A fitted model's guesses for possibly hypothetical materials

Task: estimate the ML-r2SCAN+rVV10 result for Ca4Au2Sb5 (P2/m).
Answer: reflectance at 633 nm 58 %

Task: estimate the ML-r2SCAN+rVV10 result for Ta10TeGe3 (P4mm).
Answer: reflectance at 633 nm 54 %